Properties predicted by machine learning for possibly hypothetical materials (not simulated directly).

Formula  Symmetry  Functional  Remark  Result
V4Mo3Ru  Pmmm  ML-r2SCAN  -  estimated VBM–CBM gap 0.00 eV
Au2YbSi2  I4/mmm, no. 139  ML-r2SCAN  -  estimated VBM–CBM gap 0.00 eV
K(110) bonded to zinc blende-structured BN(110)  -  ML-r²SCAN+rVV10 with HSE06 band edges  -  n-type barrier height 1.11 eV
Y0.5Bi0.5Ga0.25Lu0.75O3/LaScO3 heterojunction, pseudomorphic on SrTiO3(001)  -  an ML model of a dielectric-dependent hybrid + SOC  this method failed a lab check  valence band offset (Y0.5Bi0.5Ga0.25Lu0.75O3 relative to LaScO3) 1.13 eV
Ag(111) bonded to NaTaO3(010)  -  ML-r²SCAN+rVV10  this method failed a lab check  separation work 0.52 J m-2
film of tetragonal ZnSnAs2(100) on defect chalcopyrite ZnAl2Se4(100)  -  ML-r²SCAN+rVV10 with HSE06 band edges  -  valence band offset (ZnSnAs2 relative to ZnAl2Se4) 1.34 eV
a-Si0.67Al0.28La0.05O1.84  -  ML-r²SCAN with HSE06's shift  a learned potential made the glass; this method failed a lab check  estimated Eg (Tauc) 6.74 eV
Al2CoSe4  I-4, no. 82  ML-r2SCAN  -  hole eff. mass 3.5 m0